Surrogate-model predictions

Calculations on Pb (100) grown on Ir (110) with ML-r2SCAN+rVV10 yield a separation work of 3.04 J/m².